Properties predicted by machine learning for possibly hypothetical materials (not first-principles results):

ML-r2SCAN gives Hf7Zr4Mn6Ag14As14 in Pm a shear modulus of elasticity of 40.4 GPa.

an ML model of a dielectric-dependent hybrid+SOC gives the junction between KNbO3 and Y0.5Bi0.5Al0.25Sc0.75O3 on NdScO3(001) (remark: this method failed a lab check) a conduction band lineup (Y0.5Bi0.5Al0.25Sc0.75O3 measured from KNbO3) of 1.95 eV.